Estimates, from a fitted model

A: BaZr$_{0.9}$Fe$_{0.1}$O$_3$ has an ML-estimated band-gap energy of 2.69 eV.
A: NiS$_{1.42}$Se$_{0.58}$ has an ML-estimated band-gap energy of 0.16 eV.